ML-r²SCAN predicts that Al2MnSc3 (space group P4/mmm) has a maximum sphere-projected spin moment of 3.8 Bohr magnetons.
ML-r²SCAN gives InCoZr (space group Pmma) a maximum sphere-projected spin moment of 1.3 Bohr magnetons.
ML-r²SCAN predicts that HfNiSi (space group P21/m) has a maximum sphere-projected spin moment of 0.1 Bohr magnetons.
ML-r²SCAN gives Cu3Co4Fe5N3 (space group P2_1/c) a maximum sphere-projected spin moment of 2.7 Bohr magnetons.
ML-r2SCAN+U predicts that RhCr3CoO12 (space group P-1) has a maximum sphere-projected spin moment of 2.6 Bohr magnetons.
ML-r²SCAN gives Al2V5 (space group C2/m) a maximum sphere-projected spin moment of 1.2 Bohr magnetons.
ML-r²SCAN predicts that PdFeP (space group Pnma) has a maximum sphere-projected spin moment of 2.1 Bohr magnetons.
ML-r2SCAN+U gives W3IrCr4Sr8O24 (space group P2_1/c) a maximum sphere-projected spin moment of 2.4 Bohr magnetons.
ML-r²SCAN predicts that CoSi3Ru5Rh6 (space group P4/mmm) has a maximum sphere-projected spin moment of 2.2 Bohr magnetons.
ML-r²SCAN predicts that Ta5V4Ti (space group P4/mmm) has a maximum sphere-projected spin moment of 1.4 Bohr magnetons.
ML-r2SCAN+U+rVV10 predicts that MnBa2F7 (space group P2_1) has a maximum sphere-projected spin moment of 3.3 Bohr magnetons.
ML-r²SCAN predicts that LaCoCu (space group Imma) has a maximum sphere-projected spin moment of 1.5 Bohr magnetons.
ML-r2SCAN+U predicts that V2SbP3O12 (space group C2/c) has a maximum sphere-projected spin moment of 1.5 Bohr magnetons.
ML-r²SCAN gives Ga2BiFeSr (space group P4/mmm) a maximum sphere-projected spin moment of 2.3 Bohr magnetons.
ML-r²SCAN predicts that Ir4ZnMnZrY (space group C2/m) has a maximum sphere-projected spin moment of 3.6 Bohr magnetons.
ML-r²SCAN predicts that Ni5Hf2Nb2 (space group P-1) has a maximum sphere-projected spin moment of 0.3 Bohr magnetons.